Surrogate-model predictions

Task: estimate the surrogate r²SCAN+rVV10 result for Cmcm YSi(001) on Pm-3m VTc(111).
Answer: work per unit area to separate the interface into two free surfaces 3.34 J m-2

Q: What does surrogate r²SCAN+rVV10 give for YAg(100) on a BaSnO3(100) substrate (remark: this method failed a lab check: work of separation)?
A: The work per unit area to separate the interface into two free surfaces is 3.77 J m-2.

Task: estimate the surrogate r²SCAN+rVV10 result for P6/mmm HfB2(0001) on P42/mnm ZnF2(101) (remark: this method failed a lab check: work of separation).
Answer: work per unit area to separate the interface into two free surfaces 2.9 J m-2

Task: estimate the surrogate r²SCAN+rVV10 result for Zr5Al3C(0001) on a ThNi2(0001) substrate.
Answer: work per unit area to separate the interface into two free surfaces 4.26 J m-2

Task: estimate the surrogate r²SCAN+rVV10 result for LaPd3(110) on a tetragonal HfO2(100) substrate (remark: this method failed a lab check: work of separation).
Answer: work per unit area to separate the interface into two free surfaces 1.46 J m-2

Q: What does surrogate r²SCAN+rVV10 give for YCo5(10-10) on a ScAl3(111) substrate?
A: The work per unit area to separate the interface into two free surfaces is 3.92 J m-2.

Q: What does surrogate r²SCAN+rVV10 give for tetragonal MoO2(100) on a CoB(110) substrate?
A: The work per unit area to separate the interface into two free surfaces is 1.95 J m-2.

Q: What does surrogate r²SCAN+rVV10 give for TbMg(100) on an InTe(100) substrate?
A: The work per unit area to separate the interface into two free surfaces is 2.26 J m-2.